Estimated by a model fitted to DFT

Q: What does estimated HSE06 give for the Fe–Zn complex ($\mathrm{Fe_{Al}}$–$\mathrm{Zn_{Al}}$) in rhombohedral AlLaO$_3$ [R$\bar{3}$c, no. 167] (remark: shallow levels aren't counted)?
A: The (-2/-1) CTL above the VBM is 3.7 eV.

Q: What does ML-HSE06 give for the vacancy–Na complex ($\mathrm{V_{Si}}$–$\mathrm{Na_{i}}$) in low quartz (SiO$_2$) (remark: shallow levels aren't counted)?
A: The (-1/0) CTL above the VBM is 2.73 eV.

Q: What does ML-HSE06 give for the Ga–Fe complex ($\mathrm{Ga_{O}}$–$\mathrm{Fe_{i}}$) in hafnon (HfSiO$_4$) (remark: shallow levels aren't counted)?
A: The (+7/+8) CTL above the VBM is 0.87 eV.

Q: What does ML-predicted HSE06 give for the P–Li complex ($\mathrm{P_{O}}$–$\mathrm{Li_{i}}$) in bixbyite In$_2$O$_3$ [Ia$\bar{3}$, no. 206] (remark: shallow levels aren't counted)?
A: The (+2/+4) CTL above the VBM is 1.36 eV.

Task: estimate the estimated HSE06 result for the B–Mg complex ($\mathrm{B_{Si}}$–$\mathrm{Mg_{Si}}$) in 4H-SiC (remark: shallow levels aren't counted).
Answer: (0/+1) CTL above the VBM 0.13 eV

Task: estimate the surrogate HSE06 result for the Ba–Nb complex ($\mathrm{Ba_{Al}}$–$\mathrm{Nb_{Al}}$) in zinc-blende AlAs (remark: shallow levels aren't counted).
Answer: (+1/+2) CTL above the VBM 0.25 eV

Task: estimate the estimated HSE06 result for the C–Zr complex ($\mathrm{C_{S}}$–$\mathrm{Zr_{W}}$) in 2H-WS$_2$ [P6$_3$/mmc, no. 194] (remark: shallow levels aren't counted).
Answer: (-2/-1) CTL above the VBM 0.82 eV

Q: What does ML-HSE06 give for the vacancy–Li complex ($\mathrm{V_{W}}$–$\mathrm{Li_{i}}$) in 2H-WSe$_2$ [P6$_3$/mmc, no. 194] (remark: shallow levels aren't counted)?
A: The (-2/-1) CTL above the VBM is 0.88 eV.